# ML estimates (not simulated directly)

Formula, Symmetry, System, Functional, Remark, Result
Y4Ti4MnInCo4, R-3m, (10-14) face, ML-r2SCAN, -, energy of adsorption of OH (r²SCAN meta-GGA) -2.47 eV
Ta2AgTe4 homobilayer, -, -, ML-r2SCAN+rVV10, this method failed a lab check, work of adhesion (W_ad) 0.422 J m-2
SnS2 (0001)/MgPtF6 (0001) [R-3] interface, -, -, ML-r2SCAN+rVV10 with HSE06 band edges, -, hole barrier from SnS2 into MgPtF6 2.75 eV
FeSc2AlO6, P-6m2, -, ML-r2SCAN, -, hole mass 4.1 m0
GeWO5, P21/c, -, ML-HSE06, -, total (electronic + ionic) dielectric constant 23.3
BaZn2Si2O7, Cmcm, "F_{O} defect, at the chemical potential limit most favorable to the defect", ML-r2SCAN with HSE06 band edges, further charges may be stable, midgap formation energy 0.33 eV
C, Fd-3m, "C migration by the vacancy mechanism, path: the easiest", ML-r2SCAN on a learned potential's paths, -, migration barrier E_m 2.76 eV
Mg2VN3, Cmc21, "(010) face, from the bulk band edges", ML-r2SCAN, -, ionization potential (IP) 4.81 eV
LiInBr4O12 homobilayer, -, -, ML-r2SCAN+rVV10, this method failed a lab check, work of adhesion (W_ad) 0.510 J m-2
KAg7S4, P4/n, -, ML-r2SCAN, -, average electron effective mass 0.267 m0
Ru, P63/mmc, dilute solid solution of tin, ML-r2SCAN, -, heat of solution ΔH_sol from the pure element 0.83 eV
YTi2Ge2, I4/mmm, -, ML-r2SCAN, -, heat of formation -0.77 eV atom⁻¹
monolayer PtTe2 on NiTe2, -, -, ML-r2SCAN+rVV10, -, ideal work of separation (unrelaxed) 0.40 J m-2
Cr (110)/Al-terminated Ta2AlC (0001) stack, -, -, ML-r2SCAN+rVV10, this method failed a lab check, separation work 3.80 J m-2
HgSr3TeSe3, I41/a, -, ML-r2SCAN+rVV10, -, shear modulus G 21.1 GPa
Na2MgSiS4, Pc, -, ML-HSE06, -, optical dielectric constant 3.54
MgTiO3 (0001)/MgSe2 (100) interface, -, -, ML-r2SCAN+rVV10 with HSE06 band edges, -, hole barrier from MgTiO3 into MgSe2 -1.95 eV
largely disordered IrTi on amorphous SiO2, -, -, ML-r2SCAN, a learned potential made the glass, work of separation W_sep without relaxation 2.87 J m-2
Mn3Co3Ge4B2, Pmmn, -, ML-r2SCAN, -, shear modulus G 92 GPa
Au (100) on LaGaO3 (100), -, -, ML-r2SCAN+rVV10, this method failed a lab check, ideal work of separation (W_sep) 0.96 J m-2
Cd2As2O7, Imma, -, ML-HSE06, -, estimated band gap 2.38 eV
"SiO2/HfO2 (amorphous, oxide dipole layer with Ce/Hg = 75/25)", -, -, ML-r2SCAN, a learned potential made the glass; this method failed a lab check; the HfO2 is largely crystalline, threshold voltage shift ΔV_th -0.558 V
"SiO2/HfO2 (amorphous, oxide dipole layer with Na/W = 50/50)", -, -, ML-r2SCAN, a learned potential made the glass; this method failed a lab check; the HfO2 is largely crystalline, threshold voltage shift ΔV_th -1.008 V
"In0.125Ga0.875As0.125Sb0.875/In0.75Al0.25As0.5P0.5 heterostructure, strained to GaSb (001)", -, -, ML-HSE06 + spin-orbit coupling, this method failed a lab check, electron barrier from In0.125Ga0.875As0.125Sb0.875 into In0.75Al0.25As0.5P0.5 -0.14 eV
PtP2 (100) on Sr2Ge (001), -, -, ML-r2SCAN+rVV10, this method failed a lab check, ideal work of separation (W_sep) 1.74 J m-2
NiSi2 (111)/single-layer SnSe contact, -, -, ML-r2SCAN+rVV10, -, ideal work of separation (unrelaxed) 0.98 J m-2
Y6As2P3Se, C2/m, -, ML-r2SCAN+rVV10, -, free-carrier plasma frequency 3.36 eV
TiNiP2, P4/nmm, (112) face, ML-r2SCAN+rVV10, -, surface energy 1.54 J m-2
Rb2Se (111)/IrP3 (110) interface, -, -, ML-r2SCAN+rVV10 with HSE06 band edges, -, hole barrier from Rb2Se into IrP3 -1.99 eV
TlBiHg2Br8, P-1, -, ML-r2SCAN+rVV10, -, average electron effective mass 0.85 m0
amorphous Sn0.64Si0.36O2, -, -, ML-r2SCAN with HSE06's shift, a learned potential made the glass; this method failed a lab check, estimated optical band gap E_g from the Tauc plot 3.08 eV
PtSn (10-10) on ScAl3N4 (010) [wurtzite (11-20)], -, -, ML-r2SCAN+rVV10, this method failed a lab check, ideal work of separation (W_sep) 1.22 J m-2